Machine-learning estimates, not calculations

With ML-estimated r2SCAN+rVV10, we obtain for P6/mmm YSi2(11-20) on P-6m2 MoC(10-10) a W_sep of 2.72 J/m2.
With ML-estimated r2SCAN+rVV10, we obtain for Ti2C(100) (Fd-3m) grown on GeTe(110) (Fm-3m) (remark: this method failed a lab check: work of separation) a W_sep of 2.04 J/m2.